Machine-learning estimates, not calculations

Compound & Method & Remark & Result \\
\hline
Ce(001)/NiSi$_2$(110) interface & ML-estimated r2SCAN+rVV10 & this method has passed no lab check, and failed one on pairs that react & work of separation (WoS) 3.32 J/m^2 \\
bcc W(100)/La$_2$O$_2$Te(101) junction & ML-estimated r2SCAN+rVV10 & this method failed a lab check: work of separation & work of interfacial separation 1.41 J/m^2 \\
Sb(0001)/MoN(0001) interface & ML-estimated r2SCAN+rVV10 & this method has passed no lab check, and failed one on pairs that react & work of separation (WoS) 0.71 J/m^2 \\
FeRh(110)/W$_5$Si$_3$(110) junction & ML-estimated r2SCAN+rVV10 & - & work of interfacial separation 4.35 J/m^2 \\
P-3m1 PtSe2(0001) on Fm-3m Rb2O(111) & ML-estimated r2SCAN+rVV10 & this method failed a lab check: work of separation & work of interfacial separation 0.48 J/m^2 \\
MgS(100)/tetragonal ZrO$_2$(100) junction & ML-estimated r2SCAN+rVV10 & - & work of interfacial separation 0.85 J/m^2 \\
Pnma ZrPtGe(100) on P-43m Cu3VSe4(100) & ML-estimated r2SCAN+rVV10 & this method failed a lab check: work of separation & work of interfacial separation 2.56 J/m^2 \\
R3m GeTe(11-20) on Pnnm CaCl2(100) & ML-estimated r2SCAN+rVV10 & - & work of interfacial separation 0.21 J/m^2 \\
Mo$_5$Si$_3$(101)/Hf$_2$Te(100) junction & ML-estimated r2SCAN+rVV10 & - & work of interfacial separation 2.75 J/m^2 \\
Rh(100)/HfW$_2$(100) junction & ML-estimated r2SCAN+rVV10 & - & work of interfacial separation 6.13 J/m^2 \\
P-3m1 BaMg2P2(0001) on P3121 GeO2(10-10) & ML-estimated r2SCAN+rVV10 & - & work of interfacial separation 2.45 J/m^2 \\
CrSb(10$\bar{1}$0)/CoPt(001) junction & ML-estimated r2SCAN+rVV10 & - & work of interfacial separation 4.04 J/m^2 \\
Ni$_3$Si(100)/TaAs$_2$(20$\bar{1}$) junction & ML-estimated r2SCAN+rVV10 & - & work of interfacial separation 3.57 J/m^2 \\
Pm-3n V3Ge(100) on P4/nmm InBi(001) & ML-estimated r2SCAN+rVV10 & - & work of interfacial separation 1.91 J/m^2 \\
VTc(100)/trigonal SiO$_2$(10$\bar{1}$1) junction & ML-estimated r2SCAN+rVV10 & this method failed a lab check: work of separation & work of interfacial separation 2.99 J/m^2 \\
P63/mmc Os(10-11) on F-43m BAs(110) & ML-estimated r2SCAN+rVV10 & this method failed a lab check: work of separation & work of interfacial separation 3.45 J/m^2 \\